Approximate values from a learned model (not first-principles results).

Calculations on Li4Ti3Te8 in R-3m with ML-r²SCAN yield a K_0 of 31.9 GPa.
Calculations on YTi31Ir32 in Pm-3m with ML-r²SCAN yield a K_0 of 238 GPa.
With ML-r²SCAN, we obtain for Y4Al4ZnGa9Cu2 in Immm a K_0 of 86 GPa.
Calculations on FeNiGa4 in P4/mmm with ML-r2SCAN+rVV10 yield a K_0 of 115 GPa.
With ML-r²SCAN, we obtain for RbBe5CrTeS6 in C2/m a K_0 of 59 GPa.
With ML-r²SCAN, we obtain for Zr3Ti3BeGe2 in P-62m a K_0 of 125 GPa.
With ML-r²SCAN, we obtain for GdGaAl34N36 in P3m1 a K_0 of 205 GPa.
With ML-r2SCAN+rVV10, we obtain for Ge5S4Se in C2/m a K_0 of 70 GPa.
With ML-r2SCAN+rVV10, we obtain for Ca3Al6BiO13F in P21/m a K_0 of 136 GPa.
Calculations on Cr4Rh3Pd9 in Pm-3n with ML-r²SCAN yield a K_0 of 179 GPa.
With ML-GGA-PBEsol, we obtain for BaV6Zn8In4 in P-4m2 a K_0 of 90 GPa.
Calculations on Ti16CrAl15 in P4/mmm with ML-r²SCAN yield a K_0 of 117 GPa.